Surrogate-model predictions

{"formula": "monoclinic hafnium oxide", "case": "F_{O}–La_{Hf} center", "xc": "surrogate HSE", "Eb for F_{O}• + La_{Hf}• -> (F_{O}-La_{Hf})•• (> 0 is attractive) [eV]": 0.18}